Machine-learning estimates, not calculations

- wurtzite GaN (space group P63mc), Ga-site Al paired with Ga-site La: estimated HSE06 binding energy Eb for Al_Ga^{×} + La_Ga^{×} -> (Al_Ga–La_Ga)^{×} (> 0 is attractive) 0.07 eV
- 4H-SiC (space group P63mc), interstitial Fe paired with interstitial O: ML-HSE06 (remark: shallow levels aren't counted) (+/2+) CTL above the VBM 0.55 eV
- c-Si, interstitial Cu paired with interstitial Na: estimated HSE06 binding energy Eb for neutral pair from neutral constituents (> 0 is attractive) 0.37 eV
- monoclinic Ga2O3, Ga-site Sr paired with a Ga self-interstitial: surrogate HSE06 binding energy Eb for Sr_Ga′ + Ga_i^{•••} -> (Sr_Ga–Ga_i)^{••} (> 0 is attractive) 1.67 eV
- ordered ferroelectric Hf0.5Zr0.5O2 (space group Pc), As interstitial migration, +1 charge state: estimated HSE06 migration barrier 1.19 eV
- sapphire (Al2O3), Al-site As paired with O-site Te: ML-estimated HSE06 (remark: shallow levels aren't counted) (4+/5+) CTL above the VBM 0.15 eV
- 2H-WSe2, interstitial Be paired with interstitial F: ML-HSE06 binding energy Eb for Be_i^{•} + F_i′ -> (Be_i–F_i)^{×} (> 0 is attractive) 0.56 eV
- zinc blende InP (space group F-43m), P-site O paired with In-site Zr: estimated HSE06 (remark: shallow levels aren't counted) (+/2+) CTL above the VBM 0.78 eV
- Hf1 O2 (space group Pca21), O-site C paired with Hf-site Ca: ML-estimated HSE06 binding energy Eb for C_O^{••••} + Ca_Hf′′ -> (C_O–Ca_Hf)^{••} (> 0 is attractive) 2.14 eV
- zinc blende GaAs (space group F-43m), As-site Br paired with As-site F: estimated HSE06 binding energy Eb for neutral pair from neutral constituents (> 0 is attractive) 1.31 eV
- bixbyite Y2O3 (space group Ia-3), Sr–vacancy pair moving on the Y sublattice, -4 charge state: surrogate r2SCAN migration barrier 2.62 eV
- zinc blende CdTe (space group F-43m), N–vacancy pair moving on the Te sublattice, +3 charge state: ML-r2SCAN migration barrier 1.23 eV
- monoclinic ZrO2 (space group P21/c), Mn on Zr's site next to Sr on Zr's site: estimated HSE06 (remark: shallow levels aren't counted) (3-/2-) CTL below the CBM 2.82 eV
- hafnon (HfSiO4), Si-site Zr paired with a vacancy on the Hf sublattice: surrogate HSE06 binding energy Eb for Zr_Si^{×} + V_Hf^{••} -> (Zr_Si–V_Hf)^{••} (> 0 is attractive) 1.1 eV
- wurtzite AlN, Al-site Be paired with Al-site Sn: ML-predicted HSE06 (remark: shallow levels aren't counted) (2-/0) CTL above the VBM 4.96 eV
- wurtzite BeO, Be-site Ag paired with a vacancy on the Be sublattice: estimated HSE06 binding energy Eb for Ag_Be′ + V_Be′′ -> (Ag_Be–V_Be)′′′ (> 0 is attractive) -0.77 eV
- 2H-MoS2 (space group P63/mmc), As on Mo's site next to interstitial Na: surrogate HSE06 binding energy Eb for As_Mo′ + Na_i^{•} -> (As_Mo–Na_i)^{×} (> 0 is attractive) 0.64 eV
- hexagonal BN, B-site Lu paired with a B self-interstitial: surrogate HSE06 (remark: shallow levels aren't counted) (2+/3+) CTL above the VBM 0.13 eV
- rutile SnO2, Sn-site Be paired with Sn-site Ta: ML-predicted HSE06 binding energy Eb for Be_Sn′′ + Ta_Sn^{•} -> (Be_Sn–Ta_Sn)′ (> 0 is attractive) 1.29 eV
- cubic BAs (space group F-43m), As-site Cl paired with As-site Cl: estimated HSE06 binding energy Eb for Cl_As^{×} + Cl_As^{×} -> (Cl_As–Cl_As)^{×} (> 0 is attractive) 0.86 eV
- alpha-quartz SiO2 (space group P3221), Se on O's site next to Y on Si's site: ML-estimated HSE06 binding energy Eb for Se_O^{•} + Y_Si^{×} -> (Se_O–Y_Si)^{•} (> 0 is attractive) 3.19 eV
- ceria (CeO2) (space group Fm-3m), Ge on Ce's site next to Mo on Ce's site: surrogate HSE06 (remark: shallow levels aren't counted) (-/0) CTL above the VBM 3.06 eV
- β-Si3N4 (space group P63/m), Se on N's site next to Se on N's site: estimated HSE06 binding energy Eb for Se_N′ + Se_N^{•} -> (Se_N–Se_N)^{×} (> 0 is attractive) 0.85 eV
- CuAu-type In0.5Ga0.5As, As-site Cl paired with As-site Se, alloy with ordered site occupancy: ML-predicted HSE06 (remark: shallow levels aren't counted) (+/3+) CTL above the VBM 0.25 eV
- TaC (space group Fm-3m), Bi migration by the vacancy mechanism, rock-salt, on Ta's site, paired with a vacancy of Ta: ML-predicted r2SCAN migration barrier 4.8 eV
- ZnTe (space group F-43m), La migration by the vacancy mechanism, zinc-blende, on Zn's site, paired with a vacancy of Zn, charge -1: surrogate HSE06 migration barrier 1.65 eV
- zinc blende ZnSe (space group F-43m), Ge interstitial migration, +2 charge state: estimated r2SCAN migration barrier 0.87 eV
- zinc blende GaP (space group F-43m), Be interstitial migration, +2 charge state: ML-estimated r2SCAN migration barrier 0.73 eV
- anatase TiO2 (space group I41/amd), Co interstitial migration, +1 charge state: surrogate HSE06 migration barrier 0.89 eV
- cubic diamond (C), substitutional P impurity paired with interstitial K: ML-HSE06 binding energy Eb for P_C^{×} + K_i^{•} + 2 e⁻ -> (P_C–K_i)′ (> 0 is attractive) 1.41 eV
- rock salt MgO (space group Fm-3m), Cd interstitial migration, neutral: ML-r2SCAN migration barrier 0.8 eV
- zinc-blende SiGe (space group F-43m), As on Si's site next to interstitial Li, an ordered alloy: ML-HSE06 binding energy Eb for As_Si^{•} + Li_i^{•} + 2 e⁻ -> (As_Si–Li_i)^{×} (> 0 is attractive) 0.16 eV